Crystal; Symmetry; Case; Method; Remark; Result
BeLa2O4; R3; -; ML-r²SCAN, quasi-harmonic to first order; -; average linear CTE at 300 K (r2SCAN) 9.6 10⁻⁶/K
ReTi2Zr6; R-3; Ti_Re–Re_Ti double antisite, charge: 0; ML-DFT (r2SCAN); -; site-exchange energy for two neighboring atoms 0.27 eV
In5AgCa2; I4/mmm; -; ML-DFT (r2SCAN); -; compression modulus 46.2 GPa
Zr; P63/mmc; dilute limit of Mn doping; ML-DFT (r2SCAN); -; heat of solution with respect to the pure elemental solute 0.36 eV
Cd6Zn5Mg4Se15(010) surface; Cc; -; ML-r²SCAN+rVV10; -; specific surface energy 0.53 J/m²
Cu(111)/NbC(110); -; -; ML-r²SCAN+rVV10; this method failed a lab check; work of separation 3.46 J/m²
SnInS3(0001) surface; P-31m; -; ML-r²SCAN+rVV10; -; ionization potential 6.24 eV
YSm2LiTe5; Immm; -; ML-DFT (r2SCAN); -; enthalpy of formation -1.60 eV/atom
SrMgGe; Pnma; N on Ge's site; ML-hybrid DFT (HSE06); further charges may be stable; (+1/0) level relative to the valence band maximum 0.23 eV
NaCeBr4Cl2; C2; -; ML-r²SCAN+U; -; enthalpy of formation -1.60 eV/atom
amorphous La65Zr26Ti9 oxide; -; -; ML-DFT (r2SCAN); a learned potential made the glass; static dielectric constant ε_0 25.2
MnKSe2; C2/m; -; ML-r²SCAN+rVV10; -; m_e* 1.05 m0
amorphous Hf49Sb31La20 oxide; -; -; ML-r²SCAN with HSE06's shift; "a learned potential made the glass; this method failed a lab check"; predicted E_Tauc 4.47 eV
Os(10-10)/single-layer phosphorene junction; -; -; ML-r²SCAN+rVV10; -; ideal work of separation (unrelaxed) 5.03 J/m²
Mg8Cu2AgIn3; P4/mmm; (101) surface; ML-DFT (r2SCAN); -; specific surface energy 0.78 J/m²
Pd2GeO4(101) surface; Pbam; -; ML-r²SCAN+U; -; specific surface energy 1.12 J/m²